Every entry in this file is a machine-learned estimate of what the listed functional would return, not a calculated or measured result. Some random noise has been added.

With estimated r2SCAN+rVV10, the relaxed film-substrate work of separation for the Rh(001)/O-terminated PdCoO2(0001) boundary decorated with 10.9 atoms/nm² of Ti (remark: this method has passed no lab check, and failed one on pairs that react) is 6.7 J/m2.
The estimated r2SCAN value of the relaxed work of separation (cost per unit area of detaching the film, with the impurity on the more favourable face) for the Zn(0001)/YF3(010) stack with C at an areal density of 11.7 nm^-2 between the layers (remark: not checked against measurements) is 0.1 J/m2.
Property: work of separation; system: a film of Ir(111) on Ti-terminated Ti5Si3(10-11) with N at a coverage of 1/3 ML at the interface (remark: not checked against measurements); estimated r2SCAN value: 3.34 J/m2.
The estimated r2SCAN+rVV10 data give the relaxed work of adhesion for YB-terminated YB2(11-21) covered first with C at a dose of 5.2e14 cm^-2 and then with Nb(110) (remark: this method has passed no lab check, and failed one on pairs that react) as about 3.42 J/m2.
With the estimated r2SCAN+rVV10 functional, the work of separation (relaxed, with the impurity staying on whichever surface gives the lower energy) for an interface holding 13.2 atoms/nm² of B between Os(0001) and MoN(10-10) (remark: this method has passed no lab check, and failed one on pairs that react) works out to 3.3 J/m2.
Entry for the Y(0001)/HfC(001) boundary decorated with an amount of C equivalent to 1.11 ML (remark: not checked against measurements): estimated r2SCAN relaxed adhesion energy (work per area to split the interface, minimized over which surface keeps the impurity) = 1.6 J/m2.
